Rough figures, taken from calculations and perturbed at random.

Within approximate r²SCAN, the energy to transfer the dopant from the GaAs interior to the interface for Cd replacing Al or Ga at the interface of Al₀.₅Ga₀.₅As grown on GaAs(001) (1.56·10¹⁴ at./cm²) comes to 0.04 eV.
Here the energy to transfer the dopant from the GaAs interior to the interface for Zn replacing Al or Ga at the interface of AlAs grown on GaAs(001) (1.56·10¹⁴ at./cm²) is given by approximate r²SCAN as -0.03 eV.
In this work, the energy to transfer the dopant from the Al₀.₂₅Ga₀.₇₅N interior to the interface for Cd replacing Al or Ga at the interface of Al₀.₂₅Ga₀.₇₅N grown on GaN(0001) (2.85·10¹⁴ at./cm²) at the approximate HSE level is about 0.03 eV.
With exchange and correlation described by approximate r²SCAN, the dopant segregation energy (interface minus Si bulk) for the Ge/Si(001) heterojunction with S on an interfacial Ge or Si site (0.84·10¹⁴ at./cm²) is -0.03 eV.
Going by approximate HSE, the energy to transfer the dopant from the Si₀.₇₅Ge₀.₂₅ interior to the interface for B in place of Ge or Si at the interface of Si0.75Ge0.25 on Si(001) (1.69×10¹⁴ per cm²) (remark: the alloy is an ordered stand-in) should be 0.0 eV.
For interstitial Cl at the Si₀.₅Ge₀.₅/Si(110) interface (1.19·10¹⁴ at./cm²) (remark: the alloy is an ordered stand-in), we find the approximate r²SCAN dopant segregation energy (interface minus Si bulk) to be -0.20 eV.
For reference, the approximate r²SCAN energy to transfer the dopant from the In₀.₂₅Ga₀.₇₅As interior to the interface for Al replacing Ga or In at the interface of In₀.₂₅Ga₀.₇₅As grown on GaAs(001) (0.78·10¹⁴ at./cm²) is -0.04 eV.
With exchange and correlation described by approximate HSE, the energy to transfer the dopant from the In₀.₂₅Ga₀.₇₅As interior to the interface for Al replacing Ga or In at the interface of In₀.₂₅Ga₀.₇₅As grown on GaAs(001) (1.56·10¹⁴ at./cm²) is about -0.02 eV.
The energy to transfer the dopant from the Si₀.₇₅Ge₀.₂₅ interior to the interface for interstitial Li at the Si₀.₇₅Ge₀.₂₅/Si(001) interface (0.84·10¹⁴ at./cm²) (remark: the alloy is an ordered stand-in), according to approximate r²SCAN, is 0.04 eV.
Entry for Li as an interstitial at the interface of Si0.5Ge0.5 on Si(111) (1.95×10¹⁴ per cm²) (remark: the alloy is an ordered stand-in): approximate r²SCAN energy to transfer the dopant from the Si₀.₅Ge₀.₅ interior to the interface = 0.0 eV.
Next is interstitial Li at the GaP/Si(001) interface (1.69·10¹⁴ at./cm²), where approximate HSE puts the energy to transfer the dopant from the GaP interior to the interface at about -0.34 eV.
Turning to As in place of P at the interface of In0.5Al0.5P on In0.5Ga0.5P(001) (0.78×10¹⁴ per cm²), the approximate r²SCAN energy to transfer the dopant from the In₀.₅Ga₀.₅P interior to the interface amounts to 0.00 eV.
The short answer is that the approximate r²SCAN energy to transfer the dopant from the In₀.₅Ga₀.₅P interior to the interface for Sn replacing Ga or In at the interface of In₀.₅Ga₀.₅P grown on GaAs(001) (0.78·10¹⁴ at./cm²) is -0.12 eV.
For the Si/Si₀.₇₅Ge₀.₂₅(001) heterostructure with Bi replacing an interfacial Ge or Si atom (1.66·10¹⁴ at./cm²) (remark: the alloy is an ordered stand-in), the dopant segregation energy (interface minus Si bulk) at the approximate r²SCAN level of theory is 0.0 eV.
What does approximate r²SCAN give for the dopant segregation energy (interface minus Si bulk) of interstitial Br at the Si₀.₇₅Ge₀.₂₅/Si(110) interface (0.6·10¹⁴ at./cm²) (remark: another sort of site lies lower; the alloy is an ordered stand-in)? about -0.1 eV.
For a system consisting of Bi_P at the In₀.₅Al₀.₅P/In₀.₅Ga₀.₅P(001) interface (1.55·10¹⁴ at./cm²), the approximate HSE energy to transfer the dopant from the In₀.₅Ga₀.₅P interior to the interface is about 0.0 eV.
